Estimates for ideal, clean interfaces

Crystal & Functional & W_sep [J m-2] \\
\hline
Fm-3m TiN(100) on Pm-3m ZrRu(110) & estimated r²SCAN+rVV10 & 2.4 \\